{"compound": "lithium magnesium hafnium phosphide Li6Mg7HfP8", "space_group": "F-43m", "system": "(110) surface, from the bulk band edges", "method": "ML-HSE06", "electron affinity [eV]": 2.76}
{"compound": "Ca-Ir-Ni compound CaIr4Ni12", "space_group": "Im-3", "method": "ML-r²SCAN", "permittivity at 633 nm (ε1)": -9.6}
{"compound": "GaSe2O5F", "space_group": "C2221", "system": "at 300 K", "method": "ML-r²SCAN", "median speed (heat carriers) [km/s]": 2.39}
{"compound": "Co-Al compound CoAl3", "space_group": "P63/mmc", "method": "ML-r²SCAN", "magnetisation [T]": 0.028}